Surrogate-model predictions

cubic BP(110) covered by tetragonal BaSrTi2O6(100) [perovskite (110)]; ML-estimated r2SCAN+rVV10; interfacial work of separation: 1.73 J m-2
CaFe2O4-type SrY2O4(001) covered by 1T-PdTe2(0001); ML-estimated r2SCAN+rVV10 (remark: this method failed a lab check: work of separation); interfacial work of separation: 0.61 J m-2
Ce(111) on Nb2C(0001) (anti-CdI2 structure); ML-estimated r2SCAN+rVV10 (remark: this method has passed no lab check, and failed one on pairs that react); interfacial work of separation: 3.35 J m-2
Ba(110) in contact with orthorhombic perovskite-type LaGaO3(010); ML-estimated r2SCAN+rVV10 (remark: this method failed a lab check: a work of adhesion's change between two substrates); interfacial work of separation: 2.93 J m-2